Estimates, from a fitted model

ML-estimated volume per atom [Å³]:
Ge₅As₄S is 22.7
C₅OTi₆ [C2/m] is 10.37
MgCuTeI₂O₃ is 21.5
Sr₂EuSbO₆ is 14.25
Ba₃Sc₂RuS₉ is 23.4
O₆H₁₁AsCl₃F₂P is 12.25
Rb₂W₂Se₂O₁₁ is 15.98
EuIrTaO₆ is 12.52
TaZn₂ is 14.81
H₆B₆SI₂ is 15.26
Zr₂SnC₀.₉₇O₀.₀₃ is 17.57
Sr2YNbSe6 is 26.1
Ba3In2S2P2O5 is 19.81
Cd₂Si₆O₅P₂H₂ is 16.42
Rb6Na3InP4 is 32.8
CoNiPC₈O₈ [P1̄] is 16.32
Rb₂BaCr₂H₄O₁₀ is 14.50
Dy3AgGeO7 is 13.26
CsK₂NbTe₄ is 41.7
CuBiSBr₂ is 24.7
H6PdZr4I2N2 is 14.04
Rb₃Hf₃Ti₃SbS₁₆ is 24.6
Mg3I2Si [Fddd] is 28.4
NbB₂H₅Cl₅O is 16.77
K2VF6 is 14.83
CsAsS₂ is 31.7
K₃GaS₃ is 28.2
Cs₃H₅Ir is 23.0
Ba₂Cu₂Ge₃Li₄O₁₂ is 12.92
Lu3Al7Pt2 is 18.02
LiMnCoF₆ is 11.20
NaCd₁₃ is 22.4